Surrogate-model predictions

Q: What does ML-HSE06 give for As replacing a Hf atom next to a Cr_i interstitial in baddeleyite-type HfO2?
A: The binding energy of the neutral pair is 2.11 eV.